Surrogate-model predictions

Q: What does ML-predicted HSE06 give for a complex of substitutional Lu on the Sn sublattice and a Sc_Sn substitution in litharge-type SnO?
A: The binding energy (positive if they attract) (Fermi level at mid-gap) is 0.25 eV.

Q: What does surrogate HSE06 give for the W_Zr-F_i pair in monoclinic ZrO2?
A: The binding energy (positive if they attract) (W_Zr(+2) + F_i(-1) → W_Zr–F_i(+1)) is 0.63 eV.